Formula; Symmetry; Case; Method; Remark; ΔEf(q = -1) with the Fermi energy at the VBM [eV]
Cu2CdSnSe2S2; Fmm2; Ag on Cd's site, in the growth that favours it most; ML-r²SCAN with HSE06 band edges; further charges may be stable; 0.81
Mg₈TeO₃₂S₇; Cmm2; substitutional N impurity at the S site, in the growth environment that most promotes this defect; ML-r²SCAN with HSE06 band edges; further charges may be stable; 6.69